{"compound": "orthorhombic ScW3B4", "space_group": "Pmm2, #25", "method": "ML-r²SCAN", "bare plasma frequency ωpl [eV]": 4.0}
{"compound": "La3Y2Sc4Bi6", "space_group": "R3m", "method": "ML-r²SCAN+rVV10", "bare plasma frequency ωpl [eV]": 2.1}